Rough figures, taken from calculations and perturbed at random.

The metastable (2+/+) level's depth below the conduction band minimum that approximate HSE06 assigns to interstitial H next to interstitial H in monoclinic HfO2 (P21/c) is 0.72 eV.
According to approximate HSE06, the (-/2-) level relative to the valence band maximum for the oxygen–zirconium complex (O_i–Zr_Si) in alpha-quartz SiO2 equals about 4.33 eV.
Checked the approximate HSE06 with spin–orbit coupling valence band offset ΔEv (positive if lower in Zn0.625Cd0.1875Mg0.1875Se) for the Zn0.5Cd0.5S0.375Se0.625–Zn0.625Cd0.1875Mg0.1875Se heterointerface, strained to GaAs (001) and got about -0.1 eV.
For the conduction band offset ΔEc (positive if lower in AlAs0.9375P0.0625) of the AlAs1−xPx (x = 0.0625)–In0.3125Ga0.6875As0.125P0.875 heterointerface, strained to GaAs (001), approximate HSE06 with spin–orbit coupling yields about 0.2 eV.
Question: For monolayer MoS2 on ZrN(100) (remark: this method failed a lab check: a barrier's change between two contacts, against spectra), what is the n-type SBH in approximate r2SCAN+rVV10 with HSE06 band edges? Answer: 0.4 eV.
